Neural-network predictions for known or invented materials (not first-principles results)

Sr3ZnIn2Te2S3 (Imm2) by ML-r²SCAN+rVV10 -> E_form -1.5 eV per atom
ScRhO2(SeO4) (P-1) by ML-r²SCAN+U+rVV10 -> E_form -1.7 eV per atom
LiNpAsO6 (P-1) by ML-r2SCAN meta-GGA -> E_form -2.3 eV per atom
NaGeP (Pnma) by ML-r²SCAN+rVV10 -> E_form -0.3 eV per atom
SrCa2HgS4 (Cmmm) by ML-r2SCAN meta-GGA -> E_form -1.9 eV per atom
CuScSnS3 (Cmcm) by ML-r2SCAN meta-GGA -> E_form -1.1 eV per atom
In5Mg2N6 (P63/mmc) by ML-r2SCAN meta-GGA -> E_form -0.2 eV per atom
scandium oxyhydroxide (Cm) by ML-DFT (PBEsol) -> E_form -2.6 eV per atom